Ba3NF3 (P21/m), oxygen replacing nitrogen
functional: ML-r²SCAN with HSE06 band edges
remark: further charges may be stable
(+/0) thermodynamic transition level above the valence band edge: 2.20 eV